K2PtCl4 (space group P4/mmm) by ML-r2SCAN+rVV10 and r2SCAN -> electron Frohlich coupling 4
C26H24Cl6N2O2Te (space group P-1) by ML-r2SCAN+rVV10 shifted to the HSE06 gap -> refractive index at 589 nm 2.0
Nb8Al2FeNiPd9 (space group C222) by ML-r²SCAN -> elastic constant (C66) 60 GPa
Ba2CeAlO5 (space group P3_1) by ML-r2SCAN+rVV10 -> estimated least direct gap 0.7 eV